Estimates from a network trained on simulations for real and hypothetical materials:

compound	symmetry	method	remark	result
amorphous Zr49Ti28Ta12Nb11 oxide	-	ML-r2SCAN with HSE06's shift	a learned potential made the glass; this method failed a lab check	estimated optical gap E_opt from Tauc extrapolation 4.31 eV
V3Ti9Cl2O22	I4mm	ML-r2SCAN+U	-	bulk elastic modulus 116 GPa